{"formula": "GaAl3N4", "sg": "#6", "case": "Pd substituting for Ga (Pd_{Ga})", "xc": "ML-HSE06", "remark": "further charges may be stable", "(0/-1) defect level above the top of the valence band [eV]": 2.35}
{"formula": "amorphous Ca23.8Sr21.4W2.4O52.4", "xc": "ML-r2SCAN+rVV10", "remark": "a learned potential made the glass", "elastic modulus [GPa]": 59}
{"formula": "crystalline HfNbC2 on amorphous ZrO2 with 2 O/nm² between them", "xc": "ML-r2SCAN", "remark": "a learned potential made the glass; this method failed a lab check", "gate electrode EWF [eV]": 4.72}
{"formula": "Na2GeSe3", "sg": "#2", "case": "(1 -1 0) slab", "xc": "ML-r2SCAN", "r²SCAN ΔE_ads(O) [eV]": 1.60}
{"formula": "amorphous zinc-antimony-tellurium-sulfur (46 at.% Zn, 25 at.% Sb, 13 at.% Te and 16 at.% S)", "xc": "ML-r2SCAN+rVV10", "remark": "a learned potential made the glass", "mass per unit volume [g cm⁻³]": 5.36}
{"formula": "amorphous Hf17.6Si16.1Mg5.5O36.5N24.3", "xc": "ML-r2SCAN with HSE06's shift", "remark": "a learned potential made the glass; this method failed a lab check", "estimated optical band gap Eg from the Tauc plot [eV]": 4.02}
{"formula": "Sc4MgRh3", "sg": "#51", "case": "(2 2 1) slab", "xc": "ML-r2SCAN+rVV10", "work function φ [eV]": 3.62}
{"formula": "Sr2IrSnN", "sg": "P4/mmm", "xc": "ML-r2SCAN+rVV10", "unscreened plasma frequency [eV]": 4.98}
{"formula": "CaSnO4", "sg": "Pbcn", "xc": "ML-r2SCAN and HSE06", "εs": 9.6}
{"formula": "Ti7Al3Ga10Pd2", "sg": "#225", "case": "(1 1 0) slab", "xc": "an ML model of the study of adsorption in HSE06 (starting from r2SCAN's structures)", "H adsorption energy (HSE06) [eV]": -0.94}
{"formula": "amorphous Pb41Bi35Nb24 oxide", "xc": "ML-r2SCAN+rVV10", "remark": "a learned potential made the glass", "mass per unit volume [g cm⁻³]": 7.49}
{"formula": "dimanganese antimonide", "sg": "#129", "xc": "ML-r2SCAN", "bulk modulus K [GPa]": 59}
{"formula": "Li5TaO5", "sg": "#12", "xc": "ML-r2SCAN", "high-frequency relative permittivity": 3.45}
{"formula": "La3Mg3In2", "sg": "#107", "xc": "ML-r2SCAN", "formation energy per atom [eV atom⁻¹]": -0.36}
{"formula": "Nb3Al/amorphous HfO2 interface", "xc": "ML-r2SCAN", "remark": "a learned potential made the glass; this method failed a lab check", "gate electrode EWF [eV]": 3.70}
{"formula": "amorphous arsenic-selenium-sulfur (17 at.% As, 64 at.% Se and 19 at.% S)", "xc": "ML-HSE06", "remark": "a learned potential made the glass", "estimated energy gap excluding band tails [eV]": 2.29}